Surrogate-model predictions

ML-predicted r2SCAN+rVV10 predicts that Zr₂Ni(211) on top of NaHoS₂(101̄4) (remark: this method failed a lab check: work of separation) has an interface separation energy of 1.61 J/m².
ML-predicted r2SCAN+rVV10 gives HoHg(111) on top of MoSe₂(0001) (remark: this method failed a lab check: work of separation) an interface separation energy of 1.32 J/m².
ML-predicted r2SCAN+rVV10 predicts that Ca(001) on a V-terminated aluminium diboride-structured VB₂(0001) substrate (remark: this method has passed no lab check, and failed one on pairs that react) has a work of interfacial separation per unit area of 1.95 J/m².
ML-predicted r2SCAN+rVV10 predicts that Rh(100) on top of Ti₃AlC₂(0001) has an interface separation energy of 6.29 J/m².